Ba3Nb5O14N (P2) / ML-r²SCAN / inverse volume compressibility 123 GPa
NpOs2Au2 (#139) / ML-r²SCAN / inverse volume compressibility 173 GPa
Zr2Mn4Al3C3 (#15) / ML-r²SCAN / inverse volume compressibility 140 GPa
GdIr3Ge2 (C2/m) / ML-r²SCAN / inverse volume compressibility 195 GPa
BaSrBi2Se2O12 (P4/mmm) / ML-r²SCAN / inverse volume compressibility 131 GPa
Sc4BaS7 (#12) / ML-r²SCAN / inverse volume compressibility 62 GPa
Ba8Ag2Pt3RhAu21 (P2/c) / ML-r²SCAN / inverse volume compressibility 75 GPa
Ca2PdMoO6 (C2/m) / ML-r²SCAN / inverse volume compressibility 127 GPa
BaBe(PO4)I (#9) / ML-r²SCAN / inverse volume compressibility 47 GPa
FeEu5(PO4)6 (#1) / ML-r2SCAN+U / inverse volume compressibility 103 GPa
DyIn3GaNi4 (#51) / ML-r²SCAN / inverse volume compressibility 114 GPa
MnV7Zn14Ge9 (#31) / ML-r²SCAN / inverse volume compressibility 101 GPa